Surrogate-model predictions for real and hypothetical materials:

ML PdS$_{2}$/Au(111)
functional: ML-r2SCAN+rVV10
work of adhesion W$_{adh}$ for rigid separation: 0.69 J/m²

ML Bi$_{2}$Se$_{3}$/Ir(100)
functional: ML-r2SCAN+rVV10
work of adhesion W$_{adh}$ for rigid separation: 3.34 J/m²

ML PtSe$_{2}$/Rh(100)
functional: ML-r2SCAN+rVV10
work of adhesion W$_{adh}$ for rigid separation: 1.95 J/m²

ML MoS$_{2}$/Cr(100)
functional: ML-r2SCAN+rVV10
work of adhesion W$_{adh}$ for rigid separation: 3.39 J/m²

ML PtTe$_{2}$/Au(111)
functional: ML-r2SCAN+rVV10
work of adhesion W$_{adh}$ for rigid separation: 0.94 J/m²

ML SnSe$_{2}$/Sn(100)
functional: ML-r2SCAN+rVV10
work of adhesion W$_{adh}$ for rigid separation: 0.70 J/m²

ML MoTe$_{2}$/VN(100)
functional: ML-r2SCAN+rVV10
work of adhesion W$_{adh}$ for rigid separation: 0.61 J/m²

ML Sb$_{2}$Te$_{3}$/Mo(110)
functional: ML-r2SCAN+rVV10
work of adhesion W$_{adh}$ for rigid separation: 2.92 J/m²